Surrogate-model predictions

We ran estimated r2SCAN+rVV10 on TaO2(100)/Co2MnGe(110) and found that its work of separation W_sep is 1.5 J m-2. We ran estimated r2SCAN+rVV10 on LiGa(110)/Ir2P(111) and found that its work of separation W_sep is 2.8 J m-2.